README: all listed values are machine-learned estimates of what the stated method would give and should not be cited as calculations or measurements. Some random noise has been added.

What does surrogate r²SCAN+rVV10 give for the relaxed work of adhesion of In (101) bonded to Ti₅Si₃ (101̄0) with 1.1e15 atoms/cm² of F in between (remark: this method has passed no lab check, and failed one on pairs that react)? 0.6 J m-2.
Method: surrogate r2SCAN; property: relaxed separation work (lower of the values for leaving the impurity on the film or on the substrate); structure: the TiN (001)/Zr-terminated ZrB₂ (0001) boundary decorated with 12.5 atoms/nm² of B (remark: not checked against measurements); value: about 2.7 J m-2.
When Mo (110) on LaScO₃ (001) with H at an areal density of 9.7 nm^-2 trapped beneath the film (remark: not checked against measurements) is treated with surrogate r2SCAN, the relaxed film-substrate work of separation is 0.9 J m-2.
The relaxed work of separation (cost per unit area of detaching the film, with the impurity on the more favourable face) obtained with surrogate r2SCAN for the interface between Mg (0001) and V-terminated V₃Si (001) containing B at a coverage of 0.58 ML (remark: not checked against measurements) is 2.4 J m-2.
If surrogate r²SCAN+rVV10 is used for the Cu (111)/SnO₂ (101) interface after the addition of H at a dose of 8.6e14 cm^-2 (remark: this method failed a lab check: a work of adhesion's change between two substrates), the resulting relaxed separation work (lower of the values for leaving the impurity on the film or on the substrate) is 1.24 J m-2.
Surrogate r2SCAN puts the relaxed separation work (lower of the values for leaving the impurity on the film or on the substrate) for W (110) on rock salt-type TaN (110) with 2.4e14 atoms/cm² of S where the two meet (remark: not checked against measurements) at 2.0 J m-2.
Evaluating the film-substrate work of separation (including relaxation, with the impurity remaining on the surface where it is more stable) for a layer of Cu (111) on a substrate of TaSi₂ (0001) with N at 2.5 atoms per nm² sandwiched between them (remark: this method has passed no lab check, and failed one on pairs that react) with surrogate r²SCAN+rVV10 gives 2.8 J m-2.
With surrogate r²SCAN+rVV10, the relaxed film-substrate work of separation for Cu (111) on NiGe (210) with 1.1e15 atoms/cm² of Mn between them (remark: this method has passed no lab check, and failed one on pairs that react) is 3.2 J m-2.
In surrogate r²SCAN+rVV10, the relaxed work of separation (impurity left on the energetically preferred surface) associated with Ta₂C (0001) coated with Ir (111), with S at 5.1 atoms per nm² at the boundary (remark: this method has passed no lab check, and failed one on pairs that react) is 1.7 J m-2.
We consider the In (101)-on-TaN-terminated Ta₂N (1̄21̄1) interface carrying 4.9 C atoms per square nanometre (remark: not checked against measurements), for which the surrogate r2SCAN work of separation (relaxed, with the impurity staying on whichever surface gives the lower energy) is 0.68 J m-2.
The surrogate r2SCAN functional places the relaxed work of separation (impurity left on the energetically preferred surface) for a layer of Ta (110) on a substrate of BaO (110) with 13.4 atoms of N per square nanometre sandwiched between them (remark: not checked against measurements) at 1.1 J m-2.
Surrogate r2SCAN | the V (110)/K-terminated KMgF₃ (001) junction incorporating F at 1/4 monolayer coverage (remark: not checked against measurements) | relaxed separation work | 0.3 J m-2
If surrogate r²SCAN+rVV10 is used for Ir (111) in contact with baddeleyite-type ZrO₂ (1̄11) across an interface containing Mn at 0.14 monolayer coverage (remark: this method failed a lab check: a work of adhesion's change between two substrates), the resulting interfacial work of separation is 1.43 J m-2.
For the separation energy per unit area (after relaxation, impurity kept on the side that minimizes the energy) of the interface between RuAl (110) and Sr-terminated SrHfO₃ (101) containing B at a dose of 5.3e14 cm^-2 (remark: not checked against measurements), surrogate r2SCAN yields 1.9 J m-2.
